Machine-learning estimates, not calculations

| Crystal | Theory | Work per unit area to separate the interface into two free surfaces [J/m^2] |
|---|---|---|
| AgScO₂ (011̄2)/MgCl₂ (0001) interface | ML-estimated r²SCAN+rVV10 | 0.29 |